Properties predicted by machine learning for real and hypothetical materials.

When Al2O3–CaO glass (69.5 mol% Al2O3, 30.5 mol% CaO) is calculated with ML-r²SCAN with HSE06's shift (remark: a learned potential made the glass; this method failed a lab check), the estimated optical band gap (Tauc) is 5.54 eV. We ran ML-r²SCAN with HSE06's shift on As18Sb25Se57 glass (at.%) (remark: a learned potential made the glass; this method failed a lab check) and found that its estimated optical band gap (Tauc) is 1.37 eV. We ran ML-r²SCAN with HSE06's shift on amorphous Si15Se45S26Nb14 (remark: a learned potential made the glass; this method failed a lab check) and found that its estimated optical band gap (Tauc) is 1.63 eV. We ran ML-r²SCAN with HSE06's shift on (ZnO)0.32(SiO2)0.29(SrO)0.21(ZrO2)0.18 glass (remark: a learned potential made the glass; this method failed a lab check) and found that its estimated optical band gap (Tauc) is 4.93 eV. When glassy Si0.64Al0.29Y0.07O0.817N0.669 is calculated with ML-r²SCAN with HSE06's shift (remark: a learned potential made the glass; this method failed a lab check), the estimated optical band gap (Tauc) is 4.99 eV. We ran ML-r²SCAN with HSE06's shift on (La2O3)0.266(MgO)0.456(SiO2)0.278 glass (remark: a learned potential made the glass; this method failed a lab check) and found that its estimated optical band gap (Tauc) is 5.69 eV. We ran ML-r²SCAN with HSE06's shift on TiO2–TeO2 glass (71 mol% TiO2, 29 mol% TeO2) (remark: a learned potential made the glass; this method failed a lab check) and found that its estimated optical band gap (Tauc) is 3.70 eV. When Na15B15Se18S52 glass (at.%) is calculated with ML-r²SCAN with HSE06's shift (remark: a learned potential made the glass; this method failed a lab check), the estimated optical band gap (Tauc) is 2.21 eV. When amorphous Hf70Ta21Ge9 oxide is calculated with ML-r²SCAN with HSE06's shift (remark: a learned potential made the glass; this method failed a lab check), the estimated optical band gap (Tauc) is 5.02 eV. When Hf31As17Se52 glass (at.%) is calculated with ML-r²SCAN with HSE06's shift (remark: a learned potential made the glass; this method failed a lab check), the estimated optical band gap (Tauc) is 2.04 eV. When Al0.69Te0.31O1.33N0.22 glass is calculated with ML-r²SCAN with HSE06's shift (remark: a learned potential made the glass; this method failed a lab check), the estimated optical band gap (Tauc) is 3.79 eV. When (TiO2)0.652(MgO)0.278(La2O3)0.07 glass is calculated with ML-r²SCAN with HSE06's shift (remark: a learned potential made the glass; this method failed a lab check), the estimated optical band gap (Tauc) is 4.28 eV. We ran ML-r²SCAN with HSE06's shift on Ga6Te61Se33 glass (at.%) (remark: a learned potential made the glass; this method failed a lab check) and found that its estimated optical band gap (Tauc) is 0.63 eV. When (Al2O3)0.364(B2O3)0.331(SiO2)0.305 glass is calculated with ML-r²SCAN with HSE06's shift (remark: a learned potential made the glass; this method failed a lab check), the estimated optical band gap (Tauc) is 6.77 eV. We ran ML-r²SCAN with HSE06's shift on As49Sb20S31 glass (at.%) (remark: a learned potential made the glass; this method failed a lab check) and found that its estimated optical band gap (Tauc) is 0.96 eV. When amorphous Zr47La39Al14 oxide is calculated with ML-r²SCAN with HSE06's shift (remark: a learned potential made the glass; this method failed a lab check), the estimated optical band gap (Tauc) is 5.29 eV. When (TeO2)0.565(B2O3)0.176(SiO2)0.259 glass is calculated with ML-r²SCAN with HSE06's shift (remark: a learned potential made the glass; this method failed a lab check), the estimated optical band gap (Tauc) is 3.82 eV. We ran ML-r²SCAN with HSE06's shift on (TeO2)0.488(Nb2O5)0.22(BaO)0.293 glass (remark: a learned potential made the glass; this method failed a lab check) and found that its estimated optical band gap (Tauc) is 3.91 eV. We ran ML-r²SCAN with HSE06's shift on LuO1.21N0.2 glass (remark: a learned potential made the glass; this method failed a lab check) and found that its estimated optical band gap (Tauc) is 3.69 eV. We ran ML-r²SCAN with HSE06's shift on (TiO2)0.462(TeO2)0.44(La2O3)0.099 glass (remark: a learned potential made the glass; this method failed a lab check) and found that its estimated optical band gap (Tauc) is 3.76 eV. We ran ML-r²SCAN with HSE06's shift on (GeO2)0.71(Nb2O5)0.29 glass (remark: a learned potential made the glass; this method failed a lab check) and found that its estimated optical band gap (Tauc) is 4.63 eV. We ran ML-r²SCAN with HSE06's shift on (HfO2)0.649(Ta2O5)0.182(Sc2O3)0.169 glass (remark: a learned potential made the glass; this method failed a lab check) and found that its estimated optical band gap (Tauc) is 4.99 eV. When Sb56Te27S17 glass (at.%) is calculated with ML-r²SCAN with HSE06's shift (remark: a learned potential made the glass; this method failed a lab check), the estimated optical band gap (Tauc) is 0.50 eV. We ran ML-r²SCAN with HSE06's shift on amorphous Si72In18P7Ba3 oxide (remark: a learned potential made the glass; this method failed a lab check) and found that its estimated optical band gap (Tauc) is 4.99 eV. When amorphous As31S42Te27 is calculated with ML-r²SCAN with HSE06's shift (remark: a learned potential made the glass; this method failed a lab check), the estimated optical band gap (Tauc) is 1.12 eV. When Ga2O3–HfO2–WO3 glass (70.9 mol% Ga2O3, 20.5 mol% HfO2, 8.5 mol% WO3) is calculated with ML-r²SCAN with HSE06's shift (remark: a learned potential made the glass; this method failed a lab check), the estimated optical band gap (Tauc) is 4.04 eV. We ran ML-r²SCAN with HSE06's shift on amorphous Lu62Si38 oxynitride with 20% N (remark: a learned potential made the glass; this method failed a lab check) and found that its estimated optical band gap (Tauc) is 4.59 eV. When amorphous Ge15Mg14Te71 is calculated with ML-r²SCAN with HSE06's shift (remark: a learned potential made the glass; this method failed a lab check), the estimated optical band gap (Tauc) is 0.76 eV. When (La2O3)0.5(Al2O3)0.26(Ta2O5)0.24 glass is calculated with ML-r²SCAN with HSE06's shift (remark: a learned potential made the glass; this method failed a lab check), the estimated optical band gap (Tauc) is 5.27 eV. We ran ML-r²SCAN with HSE06's shift on amorphous Hf53Y28W16Sb3 oxide (remark: a learned potential made the glass; this method failed a lab check) and found that its estimated optical band gap (Tauc) is 4.28 eV. We ran ML-r²SCAN with HSE06's shift on amorphous Zr37Ti34Si15Y14 oxide (remark: a learned potential made the glass; this method failed a lab check) and found that its estimated optical band gap (Tauc) is 4.42 eV. When Ga0.45Al0.29B0.26O0.64N0.57 glass is calculated with ML-r²SCAN with HSE06's shift (remark: a learned potential made the glass; this method failed a lab check), the estimated optical band gap (Tauc) is 3.74 eV.